# Learned estimates of DFT results for real and hypothetical materials

1. ZnF2(100) deposited on Ca4P2O(110), fit 2: ML-r²SCAN+rVV10 with HSE06 band edges conduction-band edge of ZnF2 above that of Ca4P2O -0.99 eV
2. ordered Cs0.25K0.75Fe2F7 in P-1, no. 2: ML-r²SCAN shifted to the HSE06 gap estimated absorption onset relative to the band gap 0.089 eV
3. Zn4In2P3I5 in P21: ML-HSE06 estimated smallest direct band-gap energy Eg,dir 2.33 eV
4. Ba3Cu2Al2F16 in P21, no. 4: ML-r2SCAN density-of-states mass md* for holes 17.4 m_e